About these data: all values are estimated by a machine-learned model of the named method and are neither calculated nor measured. Some random noise has been added.

In this work, the neutral binding energy (referenced to the two isolated neutral defects, positive if pairing is favoured) for an extra W atom between lattice sites in the first coordination shell of an interstitial Fe atom in diamond at the estimated HSE06 level is 4.4 eV.
In the case of the Mg3V complex in germanium after capturing Ta at an interstitial site (remark: all defects neutral), the incremental interstitial binding energy from estimated HSE06 is 2.7 eV.
We report the estimated r2SCAN minimum segregation energy (interface minus semiconductor interior, at the most favourable site) for one Ag atom in an interstitial position at an interface site in the TaB2/SiGe(110) stack (remark: an idealized interface) as -1.7 eV.
According to estimated r2SCAN+rVV10, the interfacial work of separation (both surfaces relaxed, impurity retained by the one that binds it more strongly) for the NiAl(110)-on-Ni2Si(210) (Co2Si structure) interface carrying a sheet density of 1.0e15 N atoms per cm² (remark: this method has passed no lab check, and failed one on pairs that react) equals 2.50 J/m2.
Here the total binding energy (neutral cluster relative to all its separate neutral parts, positive if bound) for a vacancy with one S and two Be on neighbouring lattice sites in Ge (Fd-3m) is given by estimated HSE06 as 3.7 eV.
The estimated HSE06 result for the binding energy (separated minus paired, all defects neutral) of an extra O atom between lattice sites adjacent to one vanadium atom in an interstitial position in ZnO is 3.9 eV.
Checked the estimated r2SCAN work of separation (relaxed, with the impurity staying on whichever surface gives the lower energy) for the Cu(001)/fluorite-type CaF2(111) stack with a sheet density of 1.0e15 O atoms per cm² between the layers (remark: not checked against measurements) and got 0.2 J/m2.
The estimated r2SCAN result for the energy of segregation (dopant at the optimal interface site minus dopant in the semiconductor) of the B_Si substitutional defect at the buried interface of NbRh3-covered Si(001) (remark: an idealized interface) is -0.7 eV.
Evaluating the binding energy for the first-neighbour pair formed by a single Cr atom replacing Si and a single Mn interstitial in SiC (P63mc) (remark: all defects neutral) with estimated HSE06 gives about 3.5 eV.
If estimated HSE06 is used for the Al_Si substitutional defect adjacent to F on a host lattice site in silicon, the resulting defect binding energy (pair and separate parts all uncharged, positive means bound) is about 2.0 eV.
The entry for an extra N atom between lattice sites at the junction of BaSi6 and Si(001) (remark: an idealized interface) records the estimated r2SCAN segregation energy per dopant atom as about -2.7 eV.
With the estimated HSE06 functional, the interstitial-to-cluster binding energy for interstitial Fe bound to the vacancy-centred GaV cluster in Ge (remark: all defects neutral) works out to 3.1 eV.
